# Neural-network predictions for materials that may not exist (not first-principles results)

CaLu2ZrO6 in R3 / ML-r²SCAN / mean longitudinal optical phonon energy 74.3 meV
Sr5SeTe4 in R3m / ML-r2SCAN+rVV10 / calculated density 4.36 g/cm³
O18H48Ge4Si in R3 / ML-r2SCAN+rVV10 shifted to the HSE06 gap / direct absorption edge (α = 10 μm⁻¹) 6.55 eV
Y4NSe3Cl3 in P6_3mc, at 300 kelvin / ML-r²SCAN / 100 × κ_C/(κ_P + κ_C) 29.7
LiYPd4 in P-6m2 / ML-r²SCAN / elastic tensor component C11 186 GPa
Mn4AgGa in C2/m / ML-r²SCAN / formation energy with SOC -0.06 eV/atom
Sr3MgAl4Ga4GePd4 in P4/mmm / ML-r²SCAN / absorption cross section per particle volume (C_abs/V) for a small sphere immersed in water, 400 to 700 nm 20.5 μm²/μm³
Mg2Nb2O7 in C2/m / ML-r2SCAN+U shifted to the HSE06 gap / optical anisotropy Δn in the long-wavelength limit 0.075
CuMgGaTe3 in Cm / ML-r2SCAN+rVV10 and r2SCAN / max. coupling kt² 0.15 %
TiCd3 in P4_22_12 / ML-r²SCAN / phonon contribution to the Helmholtz free energy (T = 1000 K) -482 meV/atom
La4Mn2Fe3Cu3P8 in P1 / ML-r²SCAN / elastic tensor component C13 54 GPa
TmZr2Sn in Cmcm / ML-r²SCAN / elastic tensor component C11 142 GPa